Neural-network predictions for real and hypothetical materials.

We ran ML-r2SCAN+U on Co(VO)2(PO4)2·4H2O [P-1] (remark: without LO-TO splitting) and found that its top zone-centre optical mode is 3670 cm⁻¹.
When Ba8Sb [I4/mmm] is calculated with ML-r2SCAN+rVV10 (remark: without LO-TO splitting), the top zone-centre optical mode is 110 cm⁻¹.
When RbNb3Se3 [P2_1/m] is calculated with ML-r²SCAN (remark: without LO-TO splitting), the top zone-centre optical mode is 288 cm⁻¹.
We ran ML-r2SCAN+U on NaFeGe3B2O10 [P2_1] (remark: without LO-TO splitting) and found that its top zone-centre optical mode is 1237 cm⁻¹.
We ran ML-r²SCAN on Li2CrO4 [Pmn2_1] (remark: without LO-TO splitting) and found that its top zone-centre optical mode is 976 cm⁻¹.
We ran ML-r2SCAN+rVV10 on ordered Cs1.5K0.5CuAs [Pm] (remark: without LO-TO splitting) and found that its top zone-centre optical mode is 275 cm⁻¹.
We ran ML-r²SCAN on Nd4ZnS3 [I4/mmm] (remark: without LO-TO splitting) and found that its top zone-centre optical mode is 262 cm⁻¹.
When Rb2MgRuH6 [P-3m1] is calculated with ML-r²SCAN (remark: without LO-TO splitting), the top zone-centre optical mode is 1807 cm⁻¹.
When C6H4Ag2N4 [P21/c] is calculated with ML-r2SCAN+rVV10 (remark: without LO-TO splitting), the top zone-centre optical mode is 3117 cm⁻¹.
We ran ML-r²SCAN on Mg2Hf5O12 [P-1] (remark: without LO-TO splitting) and found that its top zone-centre optical mode is 772 cm⁻¹.
When SbSnSe3 [C2/m] is calculated with ML-r2SCAN+rVV10 (remark: without LO-TO splitting), the top zone-centre optical mode is 198 cm⁻¹.
When Mg15Sn16GeP32 [I-4] is calculated with ML-r2SCANh (remark: without LO-TO splitting), the top zone-centre optical mode is 378 cm⁻¹.
We ran ML-HSE06+D3 on RhTeK [R3m] (remark: without LO-TO splitting) and found that its top zone-centre optical mode is 221 cm⁻¹.
We ran ML-r2SCAN+U on Na5AuO4 [C2/m] (remark: without LO-TO splitting) and found that its top zone-centre optical mode is 552 cm⁻¹.
When BaPdAs [Imm2] is calculated with ML-r2SCAN+rVV10 (remark: without LO-TO splitting), the top zone-centre optical mode is 200 cm⁻¹.
When MnP3 [Pnma] is calculated with ML-r²SCAN (remark: without LO-TO splitting), the top zone-centre optical mode is 494 cm⁻¹.
We ran ML-r²SCAN on MnCo3B4 [Pm] (remark: without LO-TO splitting) and found that its top zone-centre optical mode is 771 cm⁻¹.
We ran ML-HSE06 on Sn2TiO4 [R-3m] (remark: without LO-TO splitting) and found that its top zone-centre optical mode is 735 cm⁻¹.
We ran ML-r²SCAN on La4CoO7 [Pmn2_1] (remark: without LO-TO splitting) and found that its top zone-centre optical mode is 585 cm⁻¹.
We ran ML-r²SCAN on MgCuO2 [I-42d] (remark: without LO-TO splitting) and found that its top zone-centre optical mode is 588 cm⁻¹.
We ran ML-r²SCAN on LaSbO4 [I41/a] (remark: without LO-TO splitting) and found that its top zone-centre optical mode is 729 cm⁻¹.
When CaGe(BO3)2 [R-3] is calculated with ML-r²SCAN (remark: without LO-TO splitting), the top zone-centre optical mode is 1250 cm⁻¹.
When HoCdO2 [R-3m] is calculated with ML-r²SCAN (remark: without LO-TO splitting), the top zone-centre optical mode is 566 cm⁻¹.
When Y2(SeO3)3 [Pnma] is calculated with ML-r²SCAN (remark: without LO-TO splitting), the top zone-centre optical mode is 900 cm⁻¹.
We ran ML-r2SCANh on Zn2WO5 [Cmcm] (remark: without LO-TO splitting) and found that its top zone-centre optical mode is 916 cm⁻¹.
When ordered Mg0.5Hg0.5In2Se4 [F-43m] is calculated with ML-r2SCAN+rVV10 (remark: without LO-TO splitting), the top zone-centre optical mode is 273 cm⁻¹.
We ran ML-r2SCAN+U on CeMoBO6 [P2_1/c] (remark: without LO-TO splitting) and found that its top zone-centre optical mode is 1258 cm⁻¹.
When Rb2Mn3(HVO3)4 [R-3m] is calculated with ML-r2SCAN+U (remark: without LO-TO splitting), the top zone-centre optical mode is 2388 cm⁻¹.
When C6H11N3 [P-1] is calculated with ML-r²SCAN (remark: without LO-TO splitting), the top zone-centre optical mode is 3193 cm⁻¹.
We ran ML-r2SCAN+U on GaWMnO6 [Pc] (remark: without LO-TO splitting) and found that its top zone-centre optical mode is 860 cm⁻¹.
When CaBi4O9 [P2/c] is calculated with ML-HSE06+D3 (remark: without LO-TO splitting), the top zone-centre optical mode is 655 cm⁻¹.
We ran ML-r²SCAN on Zr3W10C2O40 [C2/c] (remark: without LO-TO splitting) and found that its top zone-centre optical mode is 1391 cm⁻¹.